1. Sr4La2ThSO12 in R-3m, temperature: 300: ML-r2SCAN average lattice thermal conductivity κL at 300 K without isotope scattering (Boltzmann transport equation, r2SCAN) 2.22 W/(m K)
2. Zr3GeO8 in I-42m, O on Ge's site: ML-HSE06 (remark: further charges may be stable) (0/+) thermodynamic transition level above the valence band edge 1.88 eV